copper-aluminum-iron-phosphorus glass (45 at.% Cu, 28 at.% Al, 22 at.% Fe and 5 at.% P) | ML-r2SCAN (remark: a learned potential made the glass) | mean coordination 12